# Approximate values from a learned model for real and hypothetical materials

ML-r²SCAN+rVV10 run on Na2SiCl6 in #225 finished: estimated band-gap energy = 3.51 eV
ML-r²SCAN+rVV10 with HSE06 band edges run on Pt3Sn(111)/Li2CO3(001) (zabuyelite type) interface finished: barrier height ΦBn = 4.47 eV
ML-r²SCAN run on La6Ge2Pd4Pt3RhAu8 in P4mm finished: ωp = 3.33 eV
ML-r²SCAN with HSE06 band edges run on ZrMo2 contact on 6H-SiC(0001) (remark: this method failed a lab check) finished: barrier height ΦBn = 0.81 eV